Within ML-r2SCAN+rVV10 with HSE06 band edges, P213 RhSi(100) on P42/mnm SnO2(100) (remark: this method failed a lab check) is found to have an n-type barrier height of -0.3 eV.